Approximate values from a learned model for possibly hypothetical materials:

At the ML-r²SCAN+rVV10 level, amorphous Sb44As7Ga36Te13 (remark: a learned potential made the glass) shows a density of 5.8 g/cm³.

At the ML-r²SCAN level, TiH2/diamond(110) shows an interface energy of 3.0 J/m².

At the ML-r²SCAN level, tetragonal Y2NiSi (#119) shows a plasma frequency of 2.2 eV.

At the ML-r²SCAN+rVV10 level, rhombohedral K2NaYI6 (#146) shows an electron effective mass of 5 m_e.

At the ML-r²SCAN+rVV10 level, monolayer PtTe2 on Cd(10-10) shows a unrelaxed work of separation of 0.5 J/m².

At the ML-r²SCAN level, cubic SrIr3Cu2 (#229) shows a formation energy of 0.0 eV/atom.

According to ML-r²SCAN, the (107) facet of tetragonal La3Au2 (#139) has a work function of 2.8 eV.

At the ML-r²SCAN+rVV10 with HSE06 band edges level, Mg(0001) on Ga2O3(100) (β-gallia structure) shows an electron barrier of -0.1 eV.

At the ML-r²SCAN level, hexagonal LiAuSb (#194) shows a formation energy of -0.4 eV/atom.

According to ML-r²SCAN, Mg7Ga3Cu2Pd33 (I212121) has a plasma frequency of 3.6 eV.

At the ML-r²SCAN+rVV10 level, a neutral As vacancy in BaAs2 (P21/m) (As-rich) shows a formation energy of 0.9 eV.

At the ML-r²SCAN+rVV10 level, P-3m1 MgBr2(0001) on F-43m AlSb(110) (remark: this method failed a lab check) shows a work of separation of 0.1 J/m².

According to ML-r²SCAN, a dilute Zr dopant in molybdenum has a heat of solution from its element of -0.2 eV.

According to an ML model of a dielectric-dependent hybrid with spin–orbit coupling, the junction between Sr0.5Ca0.5Zr0.5Ti0.5O3 and NaSbO3, coherently strained to (001)-oriented BiAl0.25Sc0.75O3 (remark: this method failed a lab check) has an electron barrier from the first layer into the second of -2.1 eV.

According to ML-r²SCAN, Cu70Si30 amorphous alloy (remark: a learned potential made the glass; the modulus is about 15% above a fully relaxed glass's) has a Young's modulus of 106 GPa.

According to ML-HSE, interstitial Ta in monoclinic lanthanum tantalate (#15) (remark: further charges may be stable) has a transition level above valence band (0/-1) of 4.8 eV.

At the ML-GGA-PBEsol level, the (10-1) surface of Ca6CuIn3 (P21/m) shows a work function of 3.0 eV.

According to ML-r²SCAN+rVV10, the 1L-SnSe2/Ta(111) interface has a unrelaxed work of separation of 7.4 J/m².

At the ML-r²SCAN level, triclinic Sr5Al2Zn4Fe8Ru10Au (#1) shows a bulk modulus of 94 GPa.

According to ML-r²SCAN with HSE06 band edges, Bi on Zr's site in ZrO2 (P42/nmc) (in the growth that favours it most) (remark: further charges may be stable) has a formation energy with Fermi level in mid gap of 1.1 eV.

At the ML-r²SCAN+rVV10 level, the 1L-MoSe2/Pt(111) interface shows a unrelaxed work of separation of 1.1 J/m².

At the ML model of a dielectric-dependent hybrid with spin–orbit coupling level, BaSnO3/PbTiO3 on PbHf0.75Sn0.25O3(001) (remark: this method failed a lab check) shows an electron barrier from the first layer into the second of 0.6 eV.

At the ML-r²SCAN+rVV10 level, monolayer MoSe2 on VTe2 shows a unrelaxed work of separation of 0.3 J/m².

According to ML-HSE, Li-site Zn in tetragonal RbKLi2O2 (#129) (remark: further charges may be stable) has a transition level above valence band (+1/0) of 3.8 eV.

At the ML-r²SCAN+rVV10 level, triclinic C24H26N4Ni2O16 (#2) shows a bulk modulus of 25 GPa.

At the ML-r²SCAN+rVV10 level, amorphous 53HfO2·40ZrO2·7SiO2 (remark: a learned potential made the glass) shows a density of 7.4 g/cm³.

According to ML-r²SCAN+rVV10, hexagonal BaGa2O(BO3)2 (#176) has a bulk modulus of 113 GPa.

At the ML-r²SCAN level, amorphous Sb53Mg47 oxide (remark: a learned potential made the glass) shows a formation energy of -2.3 eV/atom.

At the ML-HSE level, hexagonal BaThMnO4 (#176) shows an electronic permittivity of 4.0.

According to ML-r²SCAN+rVV10, the (101) surface of KZn2GaTe4 (I-42m) has a surface energy of 0.4 J/m2.

According to ML-HSE06 with spin–orbit coupling, the junction between InSb and In0.125Al0.875As0.125P0.875, coherently strained to (110)-oriented CdSe (remark: this method failed a lab check) has an electron barrier from the first layer into the second of -0.2 eV.

According to ML-r²SCAN+rVV10, rhombohedral neptunium nitride (#166) has a bulk modulus of 160 GPa.